Surrogate-model predictions for materials that may not exist (not first-principles results)

monoclinic AgAuRb4Sb2 (space group C2/m), gold vacancy by ML-r2SCAN with HSE06 band edges (remark: further charges may be stable) => (0/−) CTL above the VBM 0.96 eV